# Neural-network predictions for real and hypothetical materials

When a NbB2/Si(001) Schottky contact is calculated with ML-r2SCAN with HSE06 band edges (remark: this method failed a lab check), the ΦBn is 0.44 eV.
When a MoPt2Si3/InGaAs2(001) Schottky contact is calculated with ML-r2SCAN with HSE06 band edges (remark: this method failed a lab check), the ΦBn is 0.00 eV.